ML estimates for real and hypothetical materials:

We ran ML-r2SCAN+rVV10 with HSE06 band edges on Sc on Ge's site in Sc4Ge3O12 (P-1) (in the growth that favours it most) (remark: further charges may be stable) and found that its defect formation enthalpy with the Fermi energy at midgap is 0.40 eV.
We ran ML-r2SCAN on a (001)-oriented surface of As₂LaRh₂ (P4/nmm) and found that its meta-GGA (r2SCAN) adsorption energy for *H is -0.48 eV.
When CsWO3F (P-6) is calculated with ML-r2SCAN, the εs is 10.4.
When a Ni₃Ti gate electrode on amorphous ZrO₂ is calculated with ML-r2SCAN (remark: a learned potential made the glass; this method failed a lab check), the effective work function is 4.15 eV.
We ran ML-r2SCAN+rVV10 with HSE06 band edges on Fm3̄m KF(100) on top of Cmcm CsCuO(100) and found that its valence band step from the substrate to the film is -4.60 eV.
We ran ML-r2SCAN on amorphous SiO2/HfO2 with an oxide layer of Rb (remark: a learned potential made the glass; this method failed a lab check; the HfO2 is largely crystalline) and found that its shift in threshold voltage is -2.192 V.
When Fd-3m LaRu2(111) on R3m GeTe(11-20) is calculated with ML-r2SCAN+rVV10 (remark: this method failed a lab check), the work of separation per unit area is 2.23 J/m².
We ran ML-HSE06 on a learned potential's paths on V_{P} migration in P₂Pd (C2/c) (path: the easiest) and found that its migration energy ΔEm is 0.98 eV.